Estimated by a model fitted to DFT

compound	space group	case	functional	result
sinoite (Si$_{2}$N$_{2}$O)	-	Si-site Ca complexed with F in an interstitial position	ML-predicted HSE06	binding energy E$_{b}$ (positive means attraction) for neutral defects 1.89 eV
rhombohedral LaAlO$_{3}$	-	La-site C complexed with Al-site Zr	ML-estimated HSE06	binding energy E$_{b}$ (positive means attraction) for (C$_\text{La}$–Zr$_\text{Al}$)′′ from C$_\text{La}$′′′ + Zr$_\text{Al}^{•}$ 1.22 eV
cuprite (Cu$_{2}$O)	-	Cu-site Re complexed with H in an interstitial position	ML-estimated HSE06	binding energy E$_{b}$ (positive means attraction) for (Re$_\text{Cu}$–H$_\text{i}$)$^{•}$ from Re$_\text{Cu}^{•}$ + H$_\text{i}^{×}$ 1.08 eV
4H-SiC	P63mc	Al on Si's site next to Be on C's site	ML-estimated HSE06	binding energy E$_{b}$ (positive means attraction) for (Al$_\text{Si}$–Be$_\text{C}$)$^{•}$ from Al$_\text{Si}^{×}$ + Be$_\text{C}^{•}$ 1.34 eV
low quartz (SiO$_{2}$)	-	Si-site Hf complexed with Si-site Sr	surrogate HSE06	binding energy E$_{b}$ (positive means attraction) for (Hf$_\text{Si}$–Sr$_\text{Si}$)$^{•}$ from Hf$_\text{Si}^{×}$ + Sr$_\text{Si}^{•}$ 0.82 eV
beta-Si$_{3}$N$_{4}$	P6$_{3}$/m, No. 176	Si-site Hf complexed with Si-site Lu	ML-predicted HSE06	binding energy E$_{b}$ (positive means attraction) for neutral defects 0.22 eV
monoclinic HfO$_{2}$	P2$_{1}$/c, No. 14	Hf-site Sn complexed with C in an interstitial position	ML-estimated HSE06	binding energy E$_{b}$ (positive means attraction) for neutral defects 0.42 eV
α-Al$_{2}$O$_{3}$	R$\bar{3}$c, No. 167	Al-site K complexed with Al-site Nb	ML-predicted HSE06	binding energy E$_{b}$ (positive means attraction) for (K$_\text{Al}$–Nb$_\text{Al}$)$^{•}$ from K$_\text{Al}$′ + Nb$_\text{Al}^{••}$ 1.47 eV
bixbyite In$_{2}$O$_{3}$	-	In-site As complexed with O-site S	ML-predicted HSE06	binding energy E$_{b}$ (positive means attraction) for (As$_\text{In}$–S$_\text{O}$)$^{••}$ from As$_\text{In}^{••}$ + S$_\text{O}^{×}$ 0.72 eV
diamond-cubic Ge	-	substitutional Si complexed with Cl in an interstitial position	ML-predicted HSE06	binding energy E$_{b}$ (positive means attraction) for neutral defects 0.22 eV
diamond cubic Si	Fd$\bar{3}$m, No. 227	F in an interstitial position complexed with Fe in an interstitial position	estimated HSE06	binding energy E$_{b}$ (positive means attraction) for (F$_\text{i}$–Fe$_\text{i}$)$^{•}$ from F$_\text{i}^{•}$ + Fe$_\text{i}^{×}$ 0.45 eV
zinc-blende GaAs	F-43m	Be on Ga's site next to interstitial H	ML-estimated HSE06	binding energy E$_{b}$ (positive means attraction) for neutral defects 2.09 eV
monoclinic ZrO$_{2}$	P2$_{1}$/c, No. 14	Zr-site Mg complexed with Li in an interstitial position	estimated HSE06	binding energy E$_{b}$ (positive means attraction) for (Mg$_\text{Zr}$–Li$_\text{i}$)$^{•}$ from Mg$_\text{Zr}^{×}$ + Li$_\text{i}^{•}$ 0.53 eV
zinc-blende ZnSe	-	Zn-site Mg complexed with a Zn monovacancy	ML-predicted HSE06	binding energy E$_{b}$ (positive means attraction) for neutral defects 0.23 eV
CuAu-I ordered In$_{0.5}$Ga$_{0.5}$As	P$\bar{4}$m2, No. 115	In-site Hf complexed with In-site Ti, compositionally ordered alloy	ML-HSE06	binding energy E$_{b}$ (positive means attraction) for Fermi level at the conduction band minimum -0.26 eV
rutile TiO$_{2}$	-	Ti-site P complexed with K in an interstitial position	ML-predicted HSE06	binding energy E$_{b}$ (positive means attraction) for (P$_\text{Ti}$–K$_\text{i}$)$^{••}$ from P$_\text{Ti}^{•}$ + K$_\text{i}^{•}$ 0.21 eV
HfZrO4	Pc	vacancy of Hf next to interstitial Li, an ordered alloy	ML-estimated HSE06	binding energy E$_{b}$ (positive means attraction) for (V$_\text{Hf}$–Li$_\text{i}$)$^{×}$ from V$_\text{Hf}$′ + Li$_\text{i}^{•}$ 1.94 eV
α-GaN	-	N-site O complexed with Cu in an interstitial position	ML-predicted HSE06	binding energy E$_{b}$ (positive means attraction) for Fermi level in the middle of the gap -0.47 eV
wurtzite ZnO	P6$_{3}$mc, No. 186	Zn-site Cu complexed with O-site P	ML-predicted HSE06	binding energy E$_{b}$ (positive means attraction) for (Cu$_\text{Zn}$–P$_\text{O}$)$^{••••}$ from Cu$_\text{Zn}^{•}$ + P$_\text{O}^{•••}$ 1.22 eV
cubic diamond (C)	-	substitutional Ge complexed with substitutional Sc	ML-predicted HSE06	binding energy E$_{b}$ (positive means attraction) for (Ge$_\text{C}$–Sc$_\text{C}$)′ from Ge$_\text{C}^{×}$ + Sc$_\text{C}$′ -2 eV
tetragonal SrTiO$_{3}$	-	Ti-site Ge complexed with Ti-site Zr	ML-estimated HSE06	binding energy E$_{b}$ (positive means attraction) for Fermi level at the conduction band minimum -0.14 eV
wurtzite AlN	-	Al-site Ti complexed with Cl in an interstitial position	estimated HSE06	binding energy E$_{b}$ (positive means attraction) for (Ti$_\text{Al}$–Cl$_\text{i}$)$^{••}$ from Ti$_\text{Al}^{•}$ + Cl$_\text{i}^{•}$ -0.16 eV
c-BN	-	B-site W complexed with Cl in an interstitial position	ML-HSE06	binding energy E$_{b}$ (positive means attraction) for (W$_\text{B}$–Cl$_\text{i}$)$^{••}$ from W$_\text{B}^{•}$ + Cl$_\text{i}^{•}$ 0.48 eV
cubic Y$_{2}$O$_{3}$	Ia$\bar{3}$, No. 206	O-site As complexed with O-site Cl	ML-HSE06	binding energy E$_{b}$ (positive means attraction) for neutral defects 2.95 eV